Ti6CuSn2 [P-62m] was studied in ML-DFT-r2SCAN, where its bulk resistivity times mean free path along the axis where the product is largest equals 72 ×10⁻¹⁶ Ω m².